Estimated by a model fitted to DFT

alpha-Al2O3 (R-3c), P on O's site next to interstitial Cl | ML-HSE06 | energy gain upon P_O(+5) + Cl_i(+1) → P_O–Cl_i(+6) -0.36 eV